Estimated by a model fitted to DFT

Formula	Space group	System	Method	Remark	Result
alpha-Al2O3	-	Li_i–P_Al center	ML-predicted HSE06	-	Eb (positive = bound) for Fermi energy at the valence band edge -0.63 eV
ZnO	-	Y_Zn–Si_Zn center	estimated HSE06	-	Eb (positive = bound) for neutral pair from neutral constituents -0.87 eV
C	Fd-3m	interstitial C next to interstitial Cr	ML-HSE06	-	Eb (positive = bound) for C_i^{0} + Cr_i^{0} ⇌ (C_i-Cr_i)^{0} 5.87 eV
fluorite-type CaF2	-	hafnium hopping between interstitial positions, net charge +4	estimated r2SCAN	-	migration barrier 2.97 eV
bixbyite In2O3	-	S_O–Al_In center	ML-HSE06	shallow levels aren't counted	E(4+/2+) - E_VBM 1.01 eV
GaP	-	diffusion of the Y_Ga-V_Ga complex, triply negative	ML-predicted r2SCAN	-	migration barrier 2.33 eV
α-quartz GeO2	P3121	Be on Ge's site next to Hf on Ge's site	estimated HSE06	shallow levels aren't counted	E(0/1-) - E_VBM 2.59 eV
InP	-	W_In–Ge_In center	ML-estimated HSE06	-	Eb (positive = bound) for neutral pair from neutral constituents 0.02 eV
MgO	Fm-3m	In on Mg's site next to interstitial Co	ML-estimated HSE06	shallow levels aren't counted	E(4+/3+) - E_VBM 0.49 eV
BN	F-43m	Pt migration by the interstitial mechanism, zinc-blende, charge 0	surrogate HSE06	-	migration barrier 1.46 eV
zinc-blende SiGe	F-43m	C on Si's site next to interstitial C, an ordered alloy	surrogate HSE06	shallow levels aren't counted	E(0/1-) - E_VBM 0.91 eV
SiC	P63mc	F migration by the vacancy mechanism, 4H, on C's site, paired with a vacancy of C, charge +1	ML-HSE06	-	migration barrier 4.04 eV
Si	-	Te_Si–Ca_Si center	ML-HSE06	shallow levels aren't counted	E(1+/0) - E_VBM 0.29 eV
monoclinic ZrO2	P21/c	Cl on O's site next to Ga on O's site	ML-predicted HSE06	shallow levels aren't counted	E(4+/2+) - E_VBM 2.56 eV
Ge	-	hafnium hopping between interstitial positions, net charge 0	ML-estimated HSE06	-	migration barrier 1.81 eV
wurtzite GaN	P63mc	C on N's site next to Na on Ga's site	ML-predicted HSE06	-	Eb (positive = bound) for C_N^{0} + Na_Ga^{1-} ⇌ (C_N-Na_Ga)^{1-} 0.89 eV